ML-r2SCAN+rVV10 predicts that monolayer arsenene on Cu3Au(111) has a unrelaxed work of separation of 1.1 J/m².

ML-r2SCAN+rVV10 predicts that 1L PtSe2 contacted by VTe2 has a unrelaxed work of separation of 0.3 J/m².

ML-r2SCAN+rVV10 predicts that 1L PtSe2 contacted by Ru(0001) has a unrelaxed work of separation of 1.9 J/m².

ML-r2SCAN+rVV10 gives 1L GaSe contacted by Se(110) a unrelaxed work of separation of 0.3 J/m².

ML-r2SCAN+rVV10 predicts that monolayer MoSSe (Se side down) on Y(0001) has a unrelaxed work of separation of 1.7 J/m².

ML-r2SCAN+rVV10 predicts that 1L ZrSe2 contacted by Y(10-10) has a unrelaxed work of separation of 2.4 J/m².

ML-r2SCAN+rVV10 predicts that 1L WSSe (S side down) contacted by HfSiS has a unrelaxed work of separation of 0.3 J/m².

ML-r2SCAN+rVV10 predicts that 1L MoS2 contacted by TaN(100) has a unrelaxed work of separation of 1.6 J/m².

ML-r2SCAN+rVV10 predicts that 1L SnSe contacted by NbN(100) has a unrelaxed work of separation of 1.5 J/m².

ML-r2SCAN+rVV10 predicts that 1L PtTe2 contacted by Sc(0001) has a unrelaxed work of separation of 2.3 J/m².

ML-r2SCAN+rVV10 gives 1L arsenene contacted by Mg(10-10) a unrelaxed work of separation of 0.5 J/m².

ML-r2SCAN+rVV10 predicts that 1L SnS contacted by WSi2(110) has a unrelaxed work of separation of 1.5 J/m².

ML-r2SCAN+rVV10 gives monolayer SnS2 on In(001) a unrelaxed work of separation of 0.9 J/m².

ML-r2SCAN+rVV10 predicts that 1L Bi2Te3 contacted by 1T-TaS2 has a unrelaxed work of separation of 0.3 J/m².

ML-r2SCAN+rVV10 predicts that 1L WSSe (Se side down) contacted by TaN(100) has a unrelaxed work of separation of 1.0 J/m².

ML-r2SCAN+rVV10 predicts that 1L WS2 contacted by ZrSiSe has a unrelaxed work of separation of 0.3 J/m².

ML-r2SCAN+rVV10 predicts that 1L MoSe2 contacted by Ag(110) has a unrelaxed work of separation of 0.8 J/m².

ML-r2SCAN+rVV10 gives 1L PbI2 contacted by VSe2 a unrelaxed work of separation of 0.2 J/m².

ML-r2SCAN+rVV10 predicts that monolayer SnSe on PdBi2 has a unrelaxed work of separation of 0.5 J/m².

ML-r2SCAN+rVV10 gives 1L WSe2 contacted by Pt(110) a unrelaxed work of separation of 1.4 J/m².

ML-r2SCAN+rVV10 gives 1L PbI2 contacted by ZrSiS a unrelaxed work of separation of 0.2 J/m².

ML-r2SCAN+rVV10 gives 1L WSe2 contacted by Ru(10-10) a unrelaxed work of separation of 1.3 J/m².

ML-r2SCAN+rVV10 gives 1L HfSe2 contacted by NiTe2 a unrelaxed work of separation of 0.3 J/m².

ML-r2SCAN+rVV10 predicts that monolayer HfSe2 on Cd(10-10) has a unrelaxed work of separation of 0.4 J/m².